Provenance: each value below was estimated by a machine-learned model emulating the named method, and none was calculated or measured. Some random noise has been added.

The surrogate HSE06 data give the pair stabilization energy (energy saved by combining two neutral defects into a neutral complex) for the first-neighbour pair formed by Cu occupying one Mo site and In on the Mo sublattice in bulk 2H-MoS2 as 0.7 eV.
For the dopant segregation energy (best interface site relative to the semiconductor interior, negative if the interface is preferred) for interstitial Zr placed at the Tl-on-SiGe(001) interface (remark: an idealized interface), the surrogate r2SCAN value is -1.5 eV.
Using surrogate r2SCAN+rVV10, we find that the film-substrate work of separation (including relaxation, with the impurity remaining on the surface where it is more stable) for Ir(001) in contact with Pd2Si(10-11) (Fe2P structure) across an interface containing 6.3 atoms of Mg per square nanometre (remark: this method has passed no lab check, and failed one on pairs that react) is 3.5 J/m².
For Y(0001) in contact with ZrO2(001) (tetragonal zirconia structure) across an interface containing an amount of B equivalent to 0.83 ML (remark: not checked against measurements), surrogate r2SCAN gives the relaxed work of separation (impurity left on the energetically preferred surface) as 1.2 J/m².
